Estimates for ideal, clean interfaces

B2 TbMg (100) grown on orthorhombic GeSe (001) / estimated r²SCAN+rVV10 (remark: this method failed a lab check: work of separation) / interface separation energy 2.89 J/m2